Estimated by a model fitted to DFT

crystal, space group, case, functional, result
alpha-SnO, P4/nmm, Hf on Sn's site next to interstitial Cr, estimated HSE06, binding energy for (Hf_{Sn}–Crᵢ) (q = +3) formed from Hf_{Sn} (q = 0) + Crᵢ (q = +3) (positive means attraction) 0.18 eV
monoclinic HfO₂, "P2₁/c, no. 14", carbon interstitial defect next to a copper interstitial defect, estimated HSE06, binding energy for EF at the CBM (positive means attraction) 0.52 eV
2H-WSe₂, -, substitutional arsenic impurity at the selenium site next to a carbon interstitial defect, estimated HSE06, binding energy for (As_{Se}–Cᵢ) (q = 0) formed from As_{Se} (q = -1) + Cᵢ (q = +1) (positive means attraction) 0.93 eV
hexagonal GaN, -, substitutional phosphorus impurity at the gallium site next to a nitrogen monovacancy, surrogate HSE06, binding energy for (P_{Ga}–V_{N}) (q = +2) formed from P_{Ga} (q = +1) + V_{N} (q = +1) (positive means attraction) 0.55 eV
ordered Hf₀.₅Zr₀.₅O₂, "Pc, no. 7", "substitutional strontium impurity at the hafnium site next to a substitutional tungsten impurity at the hafnium site, alloy with ordered site occupancy", ML-HSE06, binding energy for (Sr_{Hf}–W_{Hf}) (q = +2) formed from Sr_{Hf} (q = 0) + W_{Hf} (q = +2) (positive means attraction) 0.37 eV
cubic Y2O3, Ia-3, Lu on Y's site next to Sn on Y's site, ML-estimated HSE06, binding energy for (Lu_{Y}–Sn_{Y}) (q = -2) formed from Lu_{Y} (q = 0) + Sn_{Y} (q = -2) (positive means attraction) 0.08 eV
bixbyite In₂O₃, "Ia3̄, no. 206", substitutional arsenic impurity at the indium site next to an indium monovacancy, ML-HSE06, binding energy for EF at the CBM (positive means attraction) 2.12 eV
InGaZnO₄, "P2/m, no. 10", "substitutional calcium impurity at the indium site next to a substitutional tungsten impurity at the indium site, alloy with ordered site occupancy", surrogate HSE06, binding energy for EF at the VBM (positive means attraction) 0.64 eV
zinc-blende InP, F-43m, Mg on In's site next to interstitial Cu, surrogate HSE06, binding energy for neutral defects (positive means attraction) 1.83 eV
MgO, "Fm3̄m, no. 225", substitutional arsenic impurity at the magnesium site next to a substitutional lanthanum impurity at the magnesium site, ML-predicted HSE06, binding energy for (As_{Mg}–La_{Mg}) (q = +3) formed from As_{Mg} (q = +2) + La_{Mg} (q = +1) (positive means attraction) -0.56 eV
rutile GeO₂, "P4₂/mnm, no. 136", substitutional silicon impurity at the germanium site next to a substitutional zirconium impurity at the germanium site, ML-HSE06, binding energy for (Si_{Ge}–Zr_{Ge}) (q = 0) formed from Si_{Ge} (q = 0) + Zr_{Ge} (q = 0) (positive means attraction) 0.08 eV
monoclinic ZrO₂, -, substitutional silver impurity at the zirconium site next to a cobalt interstitial defect, estimated HSE06, binding energy for neutral defects (positive means attraction) 6.1 eV